Compound & Symmetry & Case & Method & Remark & Result \\
\hline
glassy Al$_{0.93}$Te$_{0.07}$O$_{0.69}$N$_{0.56}$ & - & - & ML-r2SCAN+rVV10 & a learned potential made the glass & modulus of elasticity in tension 185 GPa \\
triclinic CaSi$_{2}$O$_{5}$ & - & - & ML-r2SCAN, quasi-harmonic to first order & - & mean linear thermal expansion coefficient at room temperature from r2SCAN 8.3 10⁻⁶/K \\
hexagonal Zr$_{5}$Si$_{3}$(0001) on a hexagonal MoTe$_{2}$(0001) substrate & - & - & ML-r2SCAN+rVV10 with HSE06 band edges & this method failed a lab check & E$_{c}$ − E$_{F}$ at the interface 0.39 eV \\
glassy Se$_{52}$S$_{43}$Si$_{5}$ & - & - & ML-r2SCAN+D3 & a learned potential made the glass & formation energy per atom (ΔE$_{f}$) 0.00 eV per atom \\
cubic Cr$_{2}$CoZn & F$\bar{4}$3m & single Co ↔ Cr site swap, charge: 0 & ML-DFT-r2SCAN & - & formation energy of a close antisite pair -0.16 eV \\
InGaAs (In content 56.25%)/In$_{0.1875}$Al$_{0.3125}$Ga$_{0.5}$As$_{0.125}$Sb$_{0.875}$ interface on a (110) InP substrate & - & - & ML-HSE06 + SOC & this method failed a lab check & ΔE$_{v}$ (first layer relative to the second layer) -0.73 eV \\
Fm-3m ScSe(100) on Pnma YScO3(001), fit 2 & - & - & ML-r2SCAN+rVV10 & this method failed a lab check & work of separation (WoS) 1.32 J m-2 \\
H-terminated diamond(110)/Yb$_{3}$Si$_{5}$ interface & - & - & ML-DFT-r2SCAN & - & interface energy per unit area 0.48 J m-2 \\